In place of calculations or measurements, all entries below give a machine-learned model's estimate of what the named method would yield. Some random noise has been added.

The relaxed film-substrate work of separation obtained with ML-estimated r2SCAN for a film of Rh(111) on PdCoO2(01-12) (delafossite structure) with Zr at 4.4 atoms per nm² at the interface (remark: not checked against measurements) is about 2.1 J/m2.
Within the ML-estimated r2SCAN approximation, the work of separation (relaxed, with the impurity staying on whichever surface gives the lower energy) for the NiAl(110)/anti-CdI2-type Ta2C(01-11) stack with a sheet density of 1.4e15 F atoms per cm² between the layers (remark: not checked against measurements) takes the value 0.5 J/m².
The work of separation (relaxed separated slabs minus the joined interface, per unit area, with the impurity on its preferred side) that ML-estimated r2SCAN+rVV10 assigns to a layer of Ti(0001) on a substrate of AlF3(10-10) (rhombohedral trifluoride structure) with S at a coverage of 0.75 ML sandwiched between them (remark: this method failed a lab check: a work of adhesion's change between two substrates) is 0.58 J/m2.
Note that the ML-estimated r2SCAN work of adhesion (energy per area to part the interface into relaxed surfaces, leaving the impurity where the energy is lower) for Au(111) on Re-ended ReB2(0001) (rhenium diboride structure) with Cl impurities at 2.0e14 cm⁻² between them (remark: not checked against measurements) is 1.24 J/m².
Note on Zr(0001) bonded to Hf-ended HfB2(0001) (aluminium diboride structure) with 1/4 ML of O in between (remark: this method has passed no lab check, and failed one on pairs that react): relaxed interfacial work of separation with ML-estimated r2SCAN+rVV10 is 3.5 J/m2.
Based on ML-estimated r2SCAN, the relaxed work of separation (impurity left on the energetically preferred surface) for the interface between Au(001) and rutile-type IrO2(100) containing 4.7 N atoms per square nanometre (remark: not checked against measurements) is estimated at 0.5 J/m2.
Using ML-estimated r2SCAN, we find that the work of separation for TiAl(101)/CaZrO3(001) (orthorhombic perovskite structure) with a sheet density of 6.5e14 O atoms per cm² between film and substrate (remark: not checked against measurements) is about 1.3 J/m².
For Al3Sc(111)/AlF3(01-12) (rhombohedral trifluoride structure) with an amount of C equivalent to 2/3 ML between film and substrate (remark: not checked against measurements), the work of separation (relaxed separated slabs minus the joined interface, per unit area, with the impurity on its preferred side) expected from ML-estimated r2SCAN is about 1.05 J/m².
Note that the ML-estimated r2SCAN+rVV10 relaxed separation work (lower of the values for leaving the impurity on the film or on the substrate) for Ag(001) on Ti-ended Ti5Si3(0001) (Mn5Si3 structure) with 1.0e15 atoms/cm² of S where the two meet (remark: this method has passed no lab check, and failed one on pairs that react) is 0.9 J/m2.
Turning to Rh(001) on ZrSiO4(101) (zircon structure) with H at 6.8 atoms per nm² between them (remark: not checked against measurements), the ML-estimated r2SCAN relaxed work of separation (impurity left on the energetically preferred surface) amounts to about 1.0 J/m2.
With the ML-estimated r2SCAN functional, the separation energy per unit area (after relaxation, impurity kept on the side that minimizes the energy) for Tl(0001) in contact with SiO2(001) (α-cristobalite structure) across an interface containing 6.7e14 B atoms per square centimetre (remark: not checked against measurements) works out to about 0.04 J/m2.
Modelling a layer of Pt(001) on a substrate of LiNbO3(11-20) (lithium niobate structure) with a sheet density of 1.2e15 Si atoms per cm² sandwiched between them (remark: this method failed a lab check: a work of adhesion's change between two substrates) with ML-estimated r2SCAN+rVV10, one finds that the relaxed adhesion energy (work per area to split the interface, minimized over which surface keeps the impurity) is about 1.56 J/m².
Evaluating the interfacial work of separation for orthorhombic perovskite-type SrSnO3(001) coated with Pd(111), with a sheet density of 1.3e15 Al atoms per cm² at the boundary (remark: this method failed a lab check: a work of adhesion's change between two substrates) with ML-estimated r2SCAN+rVV10 gives 3.5 J/m2.
Using ML-estimated r2SCAN+rVV10, we find that the work of separation after relaxation for an interface holding 7.2e14 atoms/cm² of Mn between Bi(0001) and Al-ended Nb2AlC(0001) (211 MAX structure) (remark: this method has passed no lab check, and failed one on pairs that react) is 1.90 J/m2.
Our ML-estimated r2SCAN estimate of the work of separation (relaxed, with the impurity staying on whichever surface gives the lower energy) for Re(0001) on TaN-ended TaN(11-21) (ε-TaN structure) with a sheet density of 7.6e14 C atoms per cm² trapped beneath the film (remark: not checked against measurements) is about 2.9 J/m2.
The ML-estimated r2SCAN prediction for the impurity-modified work of separation of a layer of Al(001) on a substrate of C49-type TiSi2(001) with 5.3 C atoms per square nanometre sandwiched between them (remark: not checked against measurements) is about 1.93 J/m2.
